Source of all values: a machine-learned model estimating the named method's output, not calculations or measurements. Some random noise has been added.

Going by ML-estimated HSE06, the defect-pair binding energy (all species neutral, positive for attraction) for an extra Pt atom between lattice sites and In on the Si sublattice in adjacent positions in the SiGe (F-43m) lattice should be 1.4 eV.
The relaxed interfacial work of separation for Ir(001) on Na2O(111) (antifluorite structure) with 2.9 atoms of O per square nanometre where the two meet (remark: not checked against measurements), according to ML-estimated r2SCAN, is about 0.63 J/m².
With the ML-estimated HSE06 functional, the neutral binding energy (referenced to the two isolated neutral defects, positive if pairing is favoured) for interstitial Cu adjacent to interstitial W in bulk hexagonal BN works out to 1.4 eV.
Turning to the C_i defect at the interface of Mn5Ge3 on SiGe(110) (remark: an idealized interface), the ML-estimated r2SCAN segregation energy per dopant atom amounts to -2.2 eV.
The entry for the Sn-on-Si substitution at the Si(001) face beneath a layer of ScB2 (remark: an idealized interface) records the ML-estimated r2SCAN best-site segregation energy as -0.46 eV.
The value we adopt for the ML-estimated HSE06 defect-defect binding energy of a defect pair in MgO (Fm-3m) with Li substituting for Mg next to a single Re atom replacing Mg (remark: all defects neutral) is 4.5 eV.
ML-estimated HSE06 puts the defect-pair binding energy for one Mo atom in an interstitial position paired with an interstitial C atom at nearest-neighbour distance in ZrSiO4 (I41/amd) (remark: all defects neutral) at 5.2 eV.
In the ML-estimated HSE06 description of a complex of interstitial Ru and an interstitial N atom at nearest-neighbour separation in rutile SnO2, the association energy (energy released on pairing, with all species neutral) is 3.4 eV.
Our ML-estimated r2SCAN+rVV10 estimate of the relaxed interfacial work of separation for the La(111)-on-rock salt-type TaC(110) interface carrying 8.3 atoms of O per square nanometre (remark: this method has passed no lab check, and failed one on pairs that react) is 3.7 J/m².
